These calculated values have been blurred a little, so none is exact.

[approximate r2SCAN+rVV10 with HSE06 band edges] The VBM of PbS relative to Y₂O₃ for Fm-3m PbS(110) on Ia-3 Y2O3(110) is 2.49 eV.
When diffusion of the Si_Ga-V_Ga complex in β-Ga₂O₃ (q=-2) (remark: r2SCAN's barrier changed by +0.40 eV from the smaller supercell to the larger, so it may not be converged in the cell's size) is treated with approximate HSE06, the highest TS energy among impurity hops is about 3.3 eV.
What does approximate HSE06 give for the interface segregation energy with respect to a bulk-like site in Si₀.₅Ge₀.₅ of interstitial F at the Si₀.₅Ge₀.₅/Si(110) interface (1.19×10¹⁴/cm²) (remark: the alloy is an ordered stand-in)? -0.03 eV.
The short answer is that the approximate HSE06 association energy for Cl_O⁺¹ + Zn_Ga⁻¹ → (Cl_O–Zn_Ga)⁰ (isolated defects minus complex) for a Zn–Cl defect pair (Zn_Ga–Cl_O) in monoclinic Ga₂O₃ is 0.88 eV.
The approximate r2SCAN result for the energy barrier for migration within the (0 0 1) plane of Fe hopping between interstitial positions in 4H-SiC (q=0, unpaired electrons: 2) is about 2.24 eV.
